crystal, space group, method, room-temperature resistivity [uOhm cm]
ScSe (scandium monoselenide), Fm-3m, ML-r²SCAN, 56
CaNi2Ir3, P6/mmm, ML-r²SCAN, 28.6
LaIn2Si3Sn, Cmmm, ML-PBEsol with spin–orbit coupling, 30.1
Ag3In, I4/mmm, ML-r²SCAN, 5.2
LiSi, Cmcm, ML-PBEsol, 17.0
YAl9B3PRu2C, Cmcm, ML-PBEsol, 57
SnCuTi, P63mc, ML-r²SCAN, 61
AlMnCu2, Fm-3m, ML-PBEsol, 6.8
Ti2CoY2N5, Cm, ML-r²SCAN, 97
Pt4Ge8P, Fmm2, ML-r²SCAN, 59
Sn3Ti5Hf, P63/mcm, ML-r²SCAN, 71
Ga2Ba3Ge4, Cmcm, ML-r²SCAN, 126
AgSc4P, P4/mcc, ML-r²SCAN, 94
Ni3InGe3Sb3, P63/mmc, ML-r²SCAN, 27.2
Sc3ZrGe4, Pm-3m, ML-r²SCAN, 30.8
Rh12CoGa4Al2Pr3, Pc, ML-PBEsol, 53
PdCr, P4/mmm, ML-PBEsol, 17.2
Ga6Mn2P, R-3m, ML-r²SCAN, 57
C29H4, P-3m1, ML-r²SCAN, 7.9
Nb2ZrB6, P6/mmm, ML-r²SCAN, 9.5
Mn5Y7Si6C8, Pmn21, ML-r²SCAN, 120
PdRh2Ta, P4/mmm, ML-r²SCAN, 16.6
AuCoBeMn3, P-6m2, ML-r²SCAN, 31.5
Cr2TiB6, Cmmm, ML-r²SCAN, 19.8